Surrogate-model predictions

Task: estimate the ML-predicted r2SCAN+rVV10 result for cubic Mo3Ga (100) on hexagonal Hf (10-10).
Answer: work of separation per unit area 5 J/m2

Q: What does ML-predicted r2SCAN+rVV10 give for orthorhombic CoB (110) on cubic BaMoO3 (100)?
A: The work of separation per unit area is 2.41 J/m2.

Q: What does ML-predicted r2SCAN+rVV10 give for cubic Ge (110) on antifluorite Na2Te (110)?
A: The work of separation per unit area is 0.66 J/m2.

Task: estimate the ML-predicted r2SCAN+rVV10 result for monoclinic Ta6S (001) on orthorhombic TiGe2 (010).
Answer: work of separation per unit area 3.99 J/m2

Q: What does ML-predicted r2SCAN+rVV10 give for cubic RuAl (100) on orthorhombic SrHfO3 (010) (remark: this method failed a lab check: work of separation)?
A: The work of separation per unit area is 3.06 J/m2.

Q: What does ML-predicted r2SCAN+rVV10 give for hexagonal NbSi2 (0001) on tetragonal LaOF (101) (remark: this method failed a lab check: work of separation)?
A: The work of separation per unit area is 1.32 J/m2.

Q: What does ML-predicted r2SCAN+rVV10 give for NiAl (110)/CuAl2-structured Mo2B (101) (remark: this method has passed no lab check, and failed one on pairs that react)?
A: The interface separation energy is 3.67 J/m2.

Q: What does ML-predicted r2SCAN+rVV10 give for Pnma IrGe(011) on P4/nmm BiOF(001) (remark: this method failed a lab check: work of separation)?
A: The work of separation per unit area is 0.73 J/m2.